Machine-learning estimates, not calculations

| formula | theory | remark | interfacial work of separation [J m-2] |
|---|---|---|---|
| Cmcm ZrSi(010) on Pnnm RuAs2(101) | surrogate r2SCAN+rVV10 | this method failed a lab check: work of separation | 2.6 |
| Rh (111) on TaN-terminated Ta2N (−12−11) (ε-Fe2N structure) | surrogate r2SCAN+rVV10 | this method has passed no lab check, and failed one on pairs that react | 5.2 |
| Im-3m Na (110)/P63/mmc Mo2GaC (10-12) | surrogate r2SCAN+rVV10 | - | 1.4 |
| I41md TaAs (103)/Cmcm TiSi2 (021) | surrogate r2SCAN+rVV10 | - | 2.8 |
| Fm-3m InTe (111)/R-3m NaHoS2 (0001) | surrogate r2SCAN+rVV10 | this method failed a lab check: work of separation | 0.7 |
| Immm Nb3B4 (001)/Cmc21 Si2N2O (110) | surrogate r2SCAN+rVV10 | this method failed a lab check: work of separation | 2.7 |
| P21/m ZrTe3 (10-1)/P4/mmm MnPt (110) | surrogate r2SCAN+rVV10 | - | 1.7 |
| P4/mmm TaRu (110)/I41/a HfGeO4 (112) | surrogate r2SCAN+rVV10 | this method failed a lab check: work of separation | 3.1 |
| Cmmm Ta5B6 (010)/I4/mcm Co2B (101) | surrogate r2SCAN+rVV10 | - | 5.4 |
| Cmc21 Mg2PN3 (100)/Ibam SiS2 (100) | surrogate r2SCAN+rVV10 | - | 0.3 |
| Pm-3m YPt3(111) on Fm-3m ZrB12(111) | surrogate r2SCAN+rVV10 | - | 4 |
| Hf (0001) on CaCO3 (10−14) (calcite structure) | surrogate r2SCAN+rVV10 | this method failed a lab check: a work of adhesion's change between two substrates | 1 |
| Fm-3m AgBr(100) on Fdd2 PtF4(100) | surrogate r2SCAN+rVV10 | - | 0.9 |
| Pm-3n V3Si (110)/Fd-3m ZrMo2 (111) | surrogate r2SCAN+rVV10 | - | 5.4 |
| Pm-3m SrHg (111)/4H SiC (11-20) | surrogate r2SCAN+rVV10 | this method failed a lab check: work of separation | 1.8 |
| Pnma CoB (001)/P-3m1 SiTe2 (01-11) | surrogate r2SCAN+rVV10 | - | 2.5 |
| Fe (110) on LaPO4 (010) (monazite structure) | surrogate r2SCAN+rVV10 | this method failed a lab check: a work of adhesion's change between two substrates | 0.8 |
| Fm-3m Ag (100)/Pnma Sr3GeO (010) | surrogate r2SCAN+rVV10 | this method failed a lab check: work of separation | 0.9 |
| Pm-3m CuAu3 (100)/Pnnm Bi2O2S (110) | surrogate r2SCAN+rVV10 | this method failed a lab check: work of separation | 1 |
| Fm-3m Cu (100)/P6/mmm YCu5 (10-10) | surrogate r2SCAN+rVV10 | - | 2.9 |
| I-42d AgInS2 (110)/P3121 BeF2 (01-11) | surrogate r2SCAN+rVV10 | - | 0.6 |
| I4/mmm MoSi2 (001)/C2/c Y2GeO5 (110) | surrogate r2SCAN+rVV10 | this method failed a lab check: work of separation | 1.7 |
| Fm-3m Yb(100) on P-6m2 TaN(10-10) | surrogate r2SCAN+rVV10 | - | 2.4 |
| P63/mmc Pt2B(0001) on P63/mmc Tm(0001) | surrogate r2SCAN+rVV10 | - | 4.7 |
| Fm-3m YP(100) on Im-3m V(110) | surrogate r2SCAN+rVV10 | - | 2.6 |
| Pnma SrRuO3 (010)/I-4 Cu2ZnSnSe4 (100) | surrogate r2SCAN+rVV10 | this method failed a lab check: work of separation | 1.1 |
| P4/mbm YB4 (001)/I4/mmm TaNi2 (001) | surrogate r2SCAN+rVV10 | - | 4 |
| Na (110) on SiC (11−20) (4H structure) | surrogate r2SCAN+rVV10 | this method failed its lab check | 1.2 |
| Pm-3m Ti3AlC (100)/P-6m2 TaN (10-10) | surrogate r2SCAN+rVV10 | - | 4.2 |
| P212121 BaGeO3 (001)/F-43m GaSb (110) | surrogate r2SCAN+rVV10 | - | 0.4 |
| P63/mmc Zr (0001)/P21/c LaTaO4 (100) | surrogate r2SCAN+rVV10 | this method failed a lab check: work of separation | 1.6 |
| Pnma GdAlO3 (110)/R-3c LaAlO3 (10-11) | surrogate r2SCAN+rVV10 | - | 4 |